Predictions of a model fitted to DFT for known or invented materials (not calculations).

ML-r²SCAN+U run on quadruple perovskite LaCu3V4O12 finished: spin polarisation of current = 100 %
ML-r2SCAN meta-GGA run on tetragonal BaMg3InNi3Po (space group P-42m, #111) finished: spin polarisation of current = 18 %
ML-r2SCAN meta-GGA run on cubic La3Hf9In3Ir (space group F-43m, #216) finished: spin polarisation of current = 1 %
ML-r2SCAN meta-GGA run on tetragonal Ir2InSi2 (space group I4/mmm, #139) finished: spin polarisation of current = 12 %
ML-r2SCAN meta-GGA run on rhombohedral Mn2Pd4BSn (space group R-3m, #166) finished: spin polarisation of current = 33 %
ML-r2SCAN meta-GGA run on Zr5Mo6Mn (space group Immm) finished: spin polarisation of current = -2 %
ML-r2SCAN meta-GGA run on As12IrPt3 (space group P42mc) finished: spin polarisation of current = 5 %
ML-r2SCAN meta-GGA run on rhombohedral Co3Rh4Zn (space group R3, #146) finished: spin polarisation of current = 48 %
ML-r2SCAN meta-GGA run on Ge2FeGa (space group Fm-3m) finished: spin polarisation of current = 38 %
ML-r²SCAN+U+rVV10 run on hexagonal Cu3ICl3 (space group P6_3/m, #176) finished: spin polarisation of current = -15 %
ML-r2SCAN meta-GGA run on monoclinic V2Co2Ir5PdRu5Rh (space group C2, #5) finished: spin polarisation of current = -5 %
ML-r2SCAN meta-GGA run on orthorhombic LiFe5 (space group Cmmm, #65) finished: spin polarisation of current = 62 %
ML-r²SCAN+rVV10 run on tetragonal Ba2Ir2SnSi (space group P4mm, #99) finished: spin polarisation of current = -2 %
ML-r2SCAN meta-GGA run on cubic TbMgCo4 (space group F-43m, #216) (remark: 4f moments left out) finished: spin polarisation of current = 32 %
ML-r2SCAN meta-GGA run on cubic AlFe4Ru (space group F-43m, #216) finished: spin polarisation of current = 46 %
ML-r2SCAN meta-GGA run on tetragonal Lu5V3Pt (space group I4/mcm, #140) finished: spin polarisation of current = -5 %
ML-r2SCAN meta-GGA run on tetragonal PrCo2Si2 (space group I4/mmm, #139) (remark: 4f moments left out) finished: spin polarisation of current = 19 %
ML-r2SCAN meta-GGA run on CuAg2Zn8 (space group C2/m) finished: spin polarisation of current = 30 %
ML-r2SCAN meta-GGA run on tetragonal La2CoNi2Pd3 (space group I4/mmm, #139) finished: spin polarisation of current = 19 %
ML-r2SCAN meta-GGA run on tetragonal LaVSi (space group P4/nmm, #129) finished: spin polarisation of current = 9 %
ML-r2SCAN meta-GGA run on orthorhombic V6MoRh5 (space group Cmmm, #65) finished: spin polarisation of current = 4 %
ML-r2SCAN meta-GGA run on rhombohedral EuNb2V2S11 (space group R-3m, #166) finished: spin polarisation of current = 23 %
ML-r2SCAN meta-GGA run on tetragonal Na4Zn6Ni3Rh3 (space group I-4, #82) finished: spin polarisation of current = 26 %
ML-r2SCAN meta-GGA run on orthorhombic Mg4VCrIr6 (space group Fmmm, #69) finished: spin polarisation of current = -5 %